ML estimates for materials that may not exist (not first-principles results)

We ran ML-r2SCAN meta-GGA on Ti$_{10}$ZnInN$_{9}$ [Pm] and found that its mean linear thermal expansion at 300 K is 7.8 ppm/K. We ran ML-r²SCAN+U on Ni$_{2}$Hf$_{3}$O$_{8}$ [P6$_{3}$mc] and found that its mean linear thermal expansion at 300 K is 6.3 ppm/K. We ran ML-r2SCAN meta-GGA on HfZrFe$_{2}$Ge$_{2}$ [Cmcm] and found that its mean linear thermal expansion at 300 K is 8.9 ppm/K. When HgGeSb$_{2}$ [I$\bar{4}$2d] is calculated with ML-r²SCAN+rVV10, the mean linear thermal expansion at 300 K is 7.0 ppm/K. When Nb$_{3}$GaC [Cmcm] is calculated with ML-r²SCAN, quasi-harmonic to first order, the mean linear thermal expansion at 300 K by r2SCAN is 6.2 10⁻⁶/K. We ran ML-r²SCAN+rVV10 on Ca$_{2}$Cd$_{2}$Se$_{3}$O [P$\bar{4}$3m] and found that its mean linear thermal expansion at 300 K is 4.0 ppm/K. When BeZrO$_{3}$ [Ibam] is calculated with ML-r²SCAN, quasi-harmonic to first order, the mean linear thermal expansion at 300 K by r2SCAN is 4.7 10⁻⁶/K. When Zr5Sc5InCo2Rh7 [Immm] is calculated with ML-r²SCAN, quasi-harmonic to first order, the mean linear thermal expansion at 300 K by r2SCAN is 8.8 10⁻⁶/K. We ran ML-r²SCAN+rVV10, quasi-harmonic to first order on CsK2Na9Bi4 [P4/mmm] and found that its mean linear thermal expansion at 300 K by r2SCAN is 39.3 10⁻⁶/K. When HfAl$_{4}$O$_{3}$F$_{10}$ [Pm] is calculated with ML-r²SCAN, quasi-harmonic to first order, the mean linear thermal expansion at 300 K by r2SCAN is 8.5 10⁻⁶/K. We ran ML-r²SCAN, quasi-harmonic to first order on Sr$_{2}$LaSbO$_{6}$ [P2$_{1}$/c] and found that its mean linear thermal expansion at 300 K by r2SCAN is 7.9 10⁻⁶/K. When CaPd$_{2}$Ge$_{2}$ [P4/nmm] is calculated with ML-r2SCAN meta-GGA, the mean linear thermal expansion at 300 K is 14.7 ppm/K.